Machine-learning estimates for materials that may not exist

When the Ba-Li-Al-Ga compound BaLi2AlGa (space group I4mm, tetragonal) is calculated with ML-DFT-r2SCAN, the plasma frequency is 3.87 eV.
We ran ML-DFT-r2SCAN on the Pd-In compound PdIn5 (space group Pmma, orthorhombic) and found that its plasma frequency is 5.83 eV.
We ran ML-DFT-r2SCAN on In17Si5Sn6Bi4Rh2 (space group P-1) and found that its plasma frequency is 2.96 eV.
When the Sc-Ni-Ir compound Sc2NiIr (space group Fm-3m, cubic) is calculated with ML-DFT-r2SCAN, the plasma frequency is 5.46 eV.
When VAsTe4 (space group C2/m, monoclinic) is calculated with ML-r2SCAN+rVV10, the plasma frequency is 2.52 eV.
When Ca2Fe2As2IrPdPt (space group C2/m) is calculated with ML-DFT-r2SCAN, the plasma frequency is 2.26 eV.
When La4CrAg2N2 (space group Cm) is calculated with ML-DFT-r2SCAN, the plasma frequency is 1.96 eV.
When the Hf-Pd-Ga compound Hf8Pd3Ga (space group P4/mmm, tetragonal) is calculated with ML-DFT-r2SCAN, the plasma frequency is 3.73 eV.
We ran ML-DFT-r2SCAN on the Sc-Au-Zn compound Sc3Au2Zn3 (space group Cmcm, orthorhombic) and found that its plasma frequency is 3.31 eV.
We ran ML-DFT-r2SCAN on La2IrAl8 (space group P4/mmm) and found that its plasma frequency is 4.35 eV.
We ran ML-DFT-r2SCAN on Mn12Si18Ni31Pt8 (space group Pn-3, cubic) and found that its plasma frequency is 2.38 eV.
We ran ML-DFT-r2SCAN on the La-Sc-Ni compound La2ScNi (space group Pnma, orthorhombic) and found that its plasma frequency is 1.77 eV.
We ran ML-DFT-r2SCAN on the Cu-Ir-Ga compound CuIrGa (space group Cm, monoclinic) and found that its plasma frequency is 5.27 eV.
We ran ML-DFT-r2SCAN on the Ca-Mg-In compound Ca2Mg12In7 (space group P-3, trigonal) and found that its plasma frequency is 3.85 eV.
We ran ML-DFT-r2SCAN on CaSc2Co3NiSn2 (space group P1, triclinic) and found that its plasma frequency is 1.69 eV.
We ran ML-DFT-r2SCAN on Ca4ZrTa3N8 (calcium zirconium tantalum nitride) (space group R-3m, rhombohedral) and found that its plasma frequency is 4.75 eV.